{"compound": "Ga₂CaP₂", "space_group": "P2/m", "system": "(111̄) surface, from the bulk band edges", "method": "ML-hybrid DFT (HSE06)", "ionisation energy [eV]": 3.63}
{"compound": "Pmmn CuTe(001) on P63/mmc Zr2N2S(0001)", "method": "ML-r²SCAN+rVV10 with HSE06 band edges", "remark": "this method failed a lab check", "electron Schottky barrier [eV]": 0.51}